Surrogate-model predictions

surrogate DFT-HSE06 predicts that Sc substituting for Si complexed with Na at an interstitial site in low quartz (silicon dioxide) (remark: shallow levels aren't counted) has a (0/+1) CTL above the VBM of 0.67 eV.
estimated DFT-HSE06 predicts that Se substituting for C complexed with a vacancy on the C sublattice in 4H-carborundum in P63mc (remark: shallow levels aren't counted) has a (-1/0) CTL above the VBM of 3.03 eV.
ML-predicted DFT-HSE06 gives Be on Ga's site next to interstitial Co in beta-Ga2O3 in C2/m (remark: shallow levels aren't counted) a (+1/+2) CTL above the VBM of 0.61 eV.
surrogate DFT-HSE06 predicts that Be substituting for Ga complexed with Mn at an interstitial site in wurtzite gallium(III) nitride (remark: shallow levels aren't counted) has a (-1/0) CTL above the VBM of 3.11 eV.
surrogate DFT-HSE06 gives Ba on Hf's site next to Li on Hf's site in monoclinic HfO2 in P21/c (remark: shallow levels aren't counted) a (-1/0) CTL above the VBM of 0.98 eV.
estimated DFT-HSE06 gives Sc substituting for Ga complexed with N at an interstitial site in zinc-blende gallium(III) arsenide in F-43m (remark: shallow levels aren't counted) a (-1/0) CTL above the VBM of 0.64 eV.
ML-DFT-HSE06 predicts that C substituting for In complexed with Hf substituting for In in bixbyite indium sesquioxide in Ia-3 (remark: shallow levels aren't counted) has a (+2/+3) CTL above the VBM of 0.13 eV.
ML-DFT-HSE06 gives P substituting for Zr complexed with H at an interstitial site in monoclinic zirconium oxide (remark: shallow levels aren't counted) a (-2/0) CTL above the VBM of 4.6 eV.